Estimated by a model fitted to DFT

When a vacancy of Al next to a vacancy of Al in corundum (Al2O3) is calculated with surrogate HSE06, the binding energy (positive if they attract) (v_Al(-2) + v_Al(-2) → v_Al–v_Al(-4)) is -0.17 eV.
When a complex of hafnium substituting for aluminum and indium in place of one aluminum atom in wurtzite AlN is calculated with ML-predicted HSE06, the association energy for Hf_Al(-1) + In_Al(0) → Hf_Al–In_Al(-1) is 0.45 eV.
We ran ML-predicted r2SCAN on C migration by the interstitial mechanism in HfSiO4 in I41/amd (zircon-type, charge 0) and found that its rate-limiting migration barrier is 1.7 eV.
We ran surrogate HSE06 on Be on Hf's site next to Br on O's site in baddeleyite-type HfO2 (remark: shallow levels aren't counted) and found that its +1/-1 ionization level above the VBM is 1.61 eV.